# A fitted model's guesses

| Crystal | Space group | System | Theory | Result |
|---|---|---|---|---|
| La4Zr3Ti4NbNi8 | Pm | - | ML-r²SCAN | bulk elastic modulus 97 GPa |
| BaSr<sub>2</sub>Zn | I4/mmm, #139 | neutral Ba vacancy (V<sub>Ba</sub>), Ba-rich | ML-r²SCAN | energy of formation 1.36 eV |